Estimates for ideal, clean interfaces

Compound; Method; Remark; Work of separation [J/m²]
Tb(0001) (P63/mmc) grown on CoSn2(101) (I4/mcm); ML-estimated r2SCAN+rVV10; -; 2.86
NbN(100) (Fm-3m) grown on Hf2N2S(0001) (P-3m1); ML-estimated r2SCAN+rVV10; this method failed a lab check: work of separation; 2.07
Ti3AlC2(0001) (P63/mmc) grown on SiC(110) (F-43m); ML-estimated r2SCAN+rVV10; this method failed a lab check: work of separation; 4.53
I-42d CdGeAs2(100) on P-43m Cu3TaTe4(100); ML-estimated r2SCAN+rVV10; -; 0.71
Fe(110) on Ti-ended Ti3AlC2(0001) (312 MAX structure); ML-estimated r2SCAN+rVV10; this method has passed no lab check, and failed one on pairs that react; 4.66
YAg(110) (Pm-3m) grown on Mo3Ga(110) (Pm-3n); ML-estimated r2SCAN+rVV10; -; 3.2
Au(111) in contact with thortveitite-type Y2Si2O7(111); ML-estimated r2SCAN+rVV10; this method failed a lab check: a work of adhesion's change between two substrates; 0.65
RuO2(110) (P42/mnm) grown on Cr3C2(001) (Pnma); ML-estimated r2SCAN+rVV10; -; 3.84
HfMo2(100) (Fd-3m) grown on BaNb4O6(100) (P4/mmm); ML-estimated r2SCAN+rVV10; -; 3.46
PdSb2(111) (Pa-3) grown on NbSe2(0001) (P63/mmc); ML-estimated r2SCAN+rVV10; -; 1.21
Mo3Ge(100) (Pm-3n) grown on InSe(0001) (R3m); ML-estimated r2SCAN+rVV10; this method failed a lab check: work of separation; 1.74
P4/nmm BaHBr(001) on Fm-3m Rb2O(100); ML-estimated r2SCAN+rVV10; -; 0.21
Ru(0001) (P63/mmc) grown on OsSi(100) (P213); ML-estimated r2SCAN+rVV10; this method failed a lab check: work of separation; 4.94
P63/mmc Hf3Al3C5(0001) on Pm-3m MgPd(111); ML-estimated r2SCAN+rVV10; -; 3
Zr(10-10) (P63/mmc) grown on AlGaN2(110) (Pmc21) [wurtzite (10-10)]; ML-estimated r2SCAN+rVV10; this method failed a lab check: work of separation; 3.74
P4132 Nb3Al2C(110) on Fm-3m Cu(110); ML-estimated r2SCAN+rVV10; -; 3.52